orthorhombic Li$_3$NiO$_3$ (space group Pnnm) | ML-r2SCAN+U | phonon band centre: 405 cm⁻¹
orthorhombic Sr$_2$MgP$_2$ (space group Cmc2$_1$) | ML-r2SCAN+rVV10 | phonon band centre: 185 cm⁻¹
cubic TcGe (space group P2$_1$3) | ML-r2SCAN | phonon band centre: 181 cm⁻¹
monoclinic BiO(HCO$_3$) (space group C2/m) | ML-r2SCAN+rVV10 | phonon band centre: 657 cm⁻¹
hexagonal SCrBi (space group P-62m) | ML-r2SCAN | phonon band centre: 163 cm⁻¹
orthorhombic SrPdZr$_3$ (space group Cmcm) | ML-r2SCAN | phonon band centre: 123 cm⁻¹
trigonal Sr$_3$Fe$_3$NbSi$_2$O$_{14}$ (space group P321) | ML-r2SCAN+U | phonon band centre: 384 cm⁻¹
Ba7Ge(GdO3)6 (space group R3m) | ML-r2SCAN | phonon band centre: 249 cm⁻¹
monoclinic CaSrPtO$_3$ (space group C2/m) | ML-r2SCAN | phonon band centre: 276 cm⁻¹
rhombohedral SrZn(SO$_4$)$_2$ (space group R-3) | ML-r2SCAN | phonon band centre: 479 cm⁻¹
Y3MnAlSe7 (space group P63) | ML-r2SCAN | phonon band centre: 151 cm⁻¹
triclinic BaAu$_2$SiO$_3$S (space group P1) | ML-r2SCAN+rVV10 | phonon band centre: 307 cm⁻¹
hexagonal Zr$_5$Sb$_3$O (space group P6$_3$/mcm) | ML-r2SCAN | phonon band centre: 169 cm⁻¹
cubic Co$_{23}$Ti$_6$ (space group Fm-3m) | ML-r2SCAN | phonon band centre: 211 cm⁻¹
orthorhombic Ca$_3$SbTe (space group Cmce) | ML-r2SCAN+rVV10 | phonon band centre: 131 cm⁻¹
tetragonal HfVN (space group P4/nmm) | ML-r2SCAN | phonon band centre: 312 cm⁻¹
monoclinic PH$_4$B$_3$O$_5$ (space group C2/c) | ML-r2SCAN | phonon band centre: 955 cm⁻¹
rhombohedral Ca$_2$SrB$_6$O$_{12}$ (space group R-3c) | ML-r2SCAN | phonon band centre: 588 cm⁻¹
monoclinic ordered Mg$_{0.6}$Cd$_{0.4}$O (space group P2$_1$/m) | ML-r2SCAN | phonon band centre: 316 cm⁻¹
orthorhombic BaSr$_3$La$_2$O$_{12}$ (space group Immm) | ML-r2SCAN | phonon band centre: 278 cm⁻¹
InGaS3 (space group P-1) | ML-r2SCAN | phonon band centre: 207 cm⁻¹
cubic HfTi$_2$Cr$_3$As$_3$ (space group I23) | ML-r2SCAN | phonon band centre: 194 cm⁻¹
monoclinic Zn$_3$Si$_{10}$Hg$_2$O$_{25}$ (space group C2/c) | ML-r2SCAN | phonon band centre: 494 cm⁻¹
orthorhombic MgTi$_2$Se$_4$ (space group Imm2) | ML-r2SCAN | phonon band centre: 171 cm⁻¹